1. In2NiSn2TeO12 (P-1): ML-r²SCAN+U, with HSE06's ε∞ static k value 13
2. TaN(10-10) [P-62m]/rhombohedral InSe(0001) interface: ML-r²SCAN+rVV10 with HSE06 band edges (remark: this method failed a lab check) Schottky barrier Φn 0.4 eV
3. GaN with an a-Zr0.9Ta0.1O1.25N0.53 overlayer: ML-r²SCAN with hybrid band edges (remark: a learned potential made the glass; this method failed a lab check) conduction band lineup (insulator measured from the semiconductor) 0.6 eV
4. monolayer PdS2 on Au(100): ML-r²SCAN+rVV10 with HSE06 band edges (remark: this method failed a lab check) Schottky barrier Φn 0.6 eV
5. monolayer α-In2Se3 (tetrahedral In down) on Ir(100): ML-r²SCAN+rVV10 unrelaxed work of adhesion 2.9 J m-2
6. AgBeInSe3 (Cm), nitrogen at an interstitial site (N_i): an ML model of the study of a defect (r²SCAN+rVV10, against HSE06's band edges) (remark: further charges may be stable) defect formation energy at mid-gap under the most favorable growth conditions 3.5 eV
7. amorphous S37Si27B18Ta18 oxide: ML-r2SCAN (remark: a learned potential made the glass) static relative permittivity εr 6.5
8. C16H15F6N2P (P-1): ML-r²SCAN+rVV10 effective hole mass 9 m_e
9. Pb5As3O9Cl (P63/m): ML-r2SCAN me* 0.7 m_e
10. amorphous Zr62Ca38 oxynitride with 32% N: ML-r²SCAN+rVV10 (remark: a learned potential made the glass) E_form -2.8 eV/atom
11. amorphous Si9Sb4Te87: ML-HSE06 (remark: a learned potential made the glass) estimated band gap excluding tail states 1.2 eV
12. B2C10P57Ta31 glass: ML-r2SCAN (remark: a learned potential made the glass) density (d) 8.2 g cm⁻³